Machine-learning estimates, not calculations

* monoclinic ordered Hf₀.₅Zr₀.₅O₂ [Pc], selenium-for-oxygen substitution adjacent to an antimony-for-zirconium substitution, compositionally ordered alloy: ML-predicted DFT-HSE06 binding energy of the complex ((Sb_Zr–Se_O)³⁻ from Sb_Zr²⁻ + Se_O⁻, positive = bound) 0.69 eV
* 4H-carborundum [P6₃mc], lithium at an interstitial site adjacent to a nitrogen-for-carbon substitution: estimated DFT-HSE06 binding energy of the complex (Fermi level at the valence band maximum, positive = bound) -0.47 eV
* 2H-MoS2 [P63/mmc], C on S's site next to Mg on Mo's site: ML-DFT-HSE06 binding energy of the complex ((C_S–Mg_Mo)²⁻ from C_S⁰ + Mg_Mo²⁻, positive = bound) 0.55 eV
* germanium (Ge), manganese at an interstitial site adjacent to lithium at an interstitial site: ML-predicted DFT-HSE06 binding energy of the complex (neutral pair from neutral constituents, positive = bound) 0.38 eV
* diamond cubic Si [Fd-3m], B on Si's site next to interstitial Cl: ML-DFT-HSE06 binding energy of the complex ((B_Si–Clᵢ)⁰ from B_Si⁻ + Clᵢ⁺, positive = bound) 0.77 eV
* rhombohedral lanthanum aluminium oxide, potassium at an interstitial site adjacent to a titanium-for-lanthanum substitution: ML-predicted DFT-HSE06 binding energy of the complex ((Ti_La–Kᵢ)⁰ from Ti_La⁻ + Kᵢ⁺, positive = bound) 0.65 eV
* ZnTe [F-43m], Mn on Zn's site next to W on Zn's site: ML-predicted DFT-HSE06 binding energy of the complex (neutral pair from neutral constituents, positive = bound) 0.27 eV
* ferroelectric orthorhombic hafnium(IV) oxide, copper at an interstitial site adjacent to a magnesium-for-hafnium substitution: ML-predicted DFT-HSE06 binding energy of the complex ((Mg_Hf–Cuᵢ)⁻ from Mg_Hf²⁻ + Cuᵢ⁺, positive = bound) 0.99 eV
* monoclinic gallium sesquioxide, nickel at an interstitial site adjacent to a boron-for-gallium substitution: estimated DFT-HSE06 binding energy of the complex ((B_Ga–Niᵢ)⁰ from B_Ga⁰ + Niᵢ⁰, positive = bound) 0.71 eV
* gallium monoarsenide (GaAs), carbon at an interstitial site adjacent to a lutetium-for-gallium substitution: estimated DFT-HSE06 binding energy of the complex ((Lu_Ga–Cᵢ)⁺ from Lu_Ga⁰ + Cᵢ⁺, positive = bound) 0.38 eV
* tetragonal strontium titanium trioxide [I4/mcm], beryllium at an interstitial site adjacent to a gallium-for-strontium substitution: ML-estimated DFT-HSE06 binding energy of the complex ((Ga_Sr–Beᵢ)⁺ from Ga_Sr⁻ + Beᵢ²⁺, positive = bound) 0.63 eV
* zinc monoxide (ZnO), sodium-for-zinc substitution adjacent to a sodium-for-zinc substitution: ML-predicted DFT-HSE06 binding energy of the complex ((Na_Zn–Na_Zn)²⁻ from Na_Zn⁻ + Na_Zn⁻, positive = bound) -0.56 eV
* 2H-tungsten(IV) selenide, rhenium-for-tungsten substitution adjacent to an arsenic-for-tungsten substitution: ML-estimated DFT-HSE06 binding energy of the complex (Fermi level in the middle of the gap, positive = bound) 0.41 eV
* C-type scandium sesquioxide, hydrogen at an interstitial site adjacent to a gallium-for-scandium substitution: surrogate DFT-HSE06 binding energy of the complex ((Ga_Sc–Hᵢ)⁺ from Ga_Sc⁰ + Hᵢ⁺, positive = bound) 0.31 eV
* corundum (aluminum(III) oxide), oxygen self-interstitial adjacent to a lithium-for-aluminum substitution: ML-predicted DFT-HSE06 binding energy of the complex ((Li_Al–Oᵢ)⁰ from Li_Al⁻ + Oᵢ⁺, positive = bound) 2.12 eV
* gallium monophosphide (GaP), tin-for-gallium substitution adjacent to a silicon-for-gallium substitution: ML-estimated DFT-HSE06 binding energy of the complex ((Si_Ga–Sn_Ga)²⁺ from Si_Ga⁺ + Sn_Ga⁺, positive = bound) -0.31 eV
* zinc-blende InP [F-43m], S on P's site next to interstitial Mn: ML-predicted DFT-HSE06 binding energy of the complex (Fermi level at the valence band maximum, positive = bound) -0.86 eV
* CuAu-I ordered In₀.₅Ga₀.₅As, tin-for-indium substitution adjacent to a lanthanum-for-indium substitution, compositionally ordered alloy: ML-DFT-HSE06 binding energy of the complex ((La_In–Sn_In)⁺ from La_In⁰ + Sn_In⁺, positive = bound) 0.01 eV
* gallium mononitride (GaN), zinc-for-gallium substitution adjacent to a titanium-for-gallium substitution: estimated DFT-HSE06 binding energy of the complex (Fermi level at the conduction band minimum, positive = bound) 0.28 eV
* zinc monoselenide (ZnSe), hydrogen at an interstitial site adjacent to copper at an interstitial site: ML-estimated DFT-HSE06 binding energy of the complex ((Cuᵢ–Hᵢ)⁰ from Cuᵢ⁺ + Hᵢ⁻, positive = bound) 1.02 eV
* monoclinic ZrO2 [P21/c], interstitial Cu next to interstitial O: surrogate DFT-HSE06 binding energy of the complex (Fermi level in the middle of the gap, positive = bound) 1.05 eV
* alpha-quartz silicon(IV) oxide, nitrogen at an interstitial site adjacent to hydrogen at an interstitial site: ML-estimated DFT-HSE06 binding energy of the complex ((Hᵢ–Nᵢ)⁰ from Hᵢ⁺ + Nᵢ⁻, positive = bound) 3.59 eV
* cubic red copper oxide (Cu₂O) [Pn3̄m], nickel at an interstitial site adjacent to a silicon-for-copper substitution: surrogate DFT-HSE06 binding energy of the complex ((Si_Cu–Niᵢ)⁻ from Si_Cu⁻ + Niᵢ⁰, positive = bound) 0.68 eV
* monoclinic indium gallium zinc oxide (InGaZnO₄) [P2/m], strontium-for-indium substitution adjacent to a silicon-for-zinc substitution, compositionally ordered alloy: ML-estimated DFT-HSE06 binding energy of the complex (Fermi level at the valence band maximum, positive = bound) 0.07 eV
* bixbyite diindium trioxide, iron at an interstitial site adjacent to a germanium-for-indium substitution: ML-DFT-HSE06 binding energy of the complex (neutral pair from neutral constituents, positive = bound) 0.21 eV
* h-BN [P63/mmc], Zr on B's site next to interstitial Cu: ML-predicted DFT-HSE06 binding energy of the complex (Fermi level at the valence band maximum, positive = bound) -0.84 eV
* aluminium nitride (AlN), iron-for-aluminum substitution adjacent to a chlorine-for-nitrogen substitution: estimated DFT-HSE06 binding energy of the complex ((Cl_N–Fe_Al)⁻ from Cl_N⁰ + Fe_Al⁻, positive = bound) 1.07 eV
* orthorhombic disilicon dinitride oxide (Si₂N₂O) [Cmc2₁], oxygen monovacancy adjacent to antisite oxygen on the nitrogen sublattice: estimated DFT-HSE06 binding energy of the complex ((O_N–V_O)²⁻ from O_N⁻ + V_O⁻, positive = bound) 0.57 eV
* β-trisilicon tetranitride, scandium-for-silicon substitution adjacent to an oxygen-for-nitrogen substitution: surrogate DFT-HSE06 binding energy of the complex (Fermi level at the conduction band minimum, positive = bound) -1 eV
* cubic calcium difluoride, beryllium at an interstitial site adjacent to a sodium-for-calcium substitution: ML-predicted DFT-HSE06 binding energy of the complex (neutral pair from neutral constituents, positive = bound) 6.02 eV
* rutile GeO2 [P42/mnm], Sc on Ge's site next to a vacancy of O: ML-predicted DFT-HSE06 binding energy of the complex (Fermi level at the valence band maximum, positive = bound) 0.55 eV
* cubic diamond (carbon), cobalt at an interstitial site adjacent to a substitutional arsenic impurity: estimated DFT-HSE06 binding energy of the complex ((As_C–Coᵢ)²⁺ from As_C⁺ + Coᵢ⁺, positive = bound) -1.46 eV